Estimated by a model fitted to DFT

ScSi(001) deposited on Ni₃S₂(10-11) by surrogate r2SCAN+rVV10 => work of separation W_sep 2.14 J m-2
CuTe(001) deposited on GaP(100) by surrogate r2SCAN+rVV10 (remark: this method failed a lab check: work of separation) => work of separation W_sep 0.26 J m-2